HfSn2O6 (Cmmm)
functional: ML-r2SCAN, quasi-harmonic to first order
average linear CTE at 300 K (r2SCAN): 3.2 ppm/K